Estimates for ideal, clean interfaces

[ML-predicted r2SCAN+rVV10] film of tetragonal TlInTe₂(110) on tetragonal SrHBr(001): work of separation = 0.26 J/m2
[ML-predicted r2SCAN+rVV10] film of β-WP₂(111) on cubic BeS(110) (remark: this method failed a lab check: work of separation): work of separation = 0.69 J/m2
[ML-predicted r2SCAN+rVV10] film of rhombohedral GeSb₂Te₄(0001) on rhombohedral Sb₂Te₃(0001): work of separation = 0.34 J/m2
[ML-predicted r2SCAN+rVV10] film of hexagonal Ti₂GaC(0001) on orthorhombic CaCl₂(100) (remark: this method failed a lab check: work of separation): work of separation = 1.13 J/m2